Machine-learning estimates for known or invented materials (not calculations).

When a (001)-oriented surface of VPt₁₅Rh₄ in P4/mmm is calculated with ML-DFT (r2SCAN), the r2SCAN Ead(H₂O) is -0.62 eV.

When amorphous (Nb₂O₅)₀.₇₃₉(ZrO₂)₀.₂₆₁ is calculated with ML-DFT (r2SCAN) (remark: a learned potential made the glass), the static relative permittivity is 23.6.

When Fm-3m Au(111) on Fm-3m SrF2(110) is calculated with ML-r2SCAN+rVV10 (remark: this method failed a lab check), the work of interfacial separation is 0.45 J/m².

We ran ML-r2SCAN+U+rVV10 on a (110)-oriented surface of MgAs₂O₄ in P4₂/mbc and found that its ionization energy is 6.39 eV.